Machine-learning estimates, not calculations

Within ML-r2SCAN+rVV10, GdNbO₄(010) (C2/c) on top of TmOI(001) (P4/nmm) is found to have a separation work of 0.2 J/m². Fm-3m Al(111) on I4/mmm SrO2(001) was studied in ML-r2SCAN+rVV10 (remark: this method failed a lab check: work of separation), where its separation work equals 5.9 J/m². P-31m Ta2N(10-10) on Pm-3n Mo3Si(110) was studied in ML-r2SCAN+rVV10, where its separation work equals 5.1 J/m². Within ML-r2SCAN+rVV10, ZnCr₂O₄(100) (Fd3̄m) on top of CuI(100) (F4̄3m) is found to have a separation work of 0.9 J/m². YOF(0001) (R3̄m) on top of CsH(100) (Fm3̄m) was studied in ML-r2SCAN+rVV10, where its separation work equals 0.2 J/m². Within ML-r2SCAN+rVV10, LaCd(100) (Pm3̄m) on top of MoP(101̄1) (P6̄m2) is found to have a separation work of 2.9 J/m². NbAu₂(101̄0) (P6/mmm) on top of Ni(110) (Fm3̄m) was studied in ML-r2SCAN+rVV10, where its separation work equals 4.9 J/m². Within ML-r2SCAN+rVV10, LaCrO₃(001) (Pnma) on top of Li₂O(111) (Fm3̄m) is found to have a separation work of 0.8 J/m². LaGa₂(0001) (P6/mmm) on top of CaAl₄O₇(110) (C2/c) was studied in ML-r2SCAN+rVV10 (remark: this method failed a lab check: work of separation), where its separation work equals 1.9 J/m². MoO₃(100) (Pnma) on top of Th₂N₂Te(103) (I4/mmm) was studied in ML-r2SCAN+rVV10, where its separation work equals 1 J/m². HoHg(111) (Pm3̄m) on top of Sb₂Te(0001) (P3̄m1) was studied in ML-r2SCAN+rVV10, where its separation work equals 2.4 J/m². Within ML-r2SCAN+rVV10, AgMg(110) on Sc2Si2O7(110) (thortveitite structure) (remark: this method failed a lab check: a work of adhesion's change between two substrates) is found to have an ideal work of separation (W_sep) of 0.9 J/m². Within ML-r2SCAN+rVV10, Ni(110) (Fm3̄m) on top of HfO₂(110) (Pca2₁) (remark: this method failed a lab check: work of separation) is found to have a separation work of 2.6 J/m². Ba₃P₂O₈(011̄5) (R3̄m) on top of Sr₃P₂O₈(011̄5) (R3̄m) was studied in ML-r2SCAN+rVV10, where its separation work equals 1.8 J/m². Within ML-r2SCAN+rVV10, the interface between Mo(110) and Ga-ended 211 MAX-structured Ti₂GaC(0001) (remark: this method has passed no lab check, and failed one on pairs that react) is found to have an ideal work of separation (W_sep) of 4.2 J/m². LuMg(110) (Pm3̄m) on top of IrO₂(101) (P4₂/mnm) was studied in ML-r2SCAN+rVV10, where its separation work equals 5.5 J/m².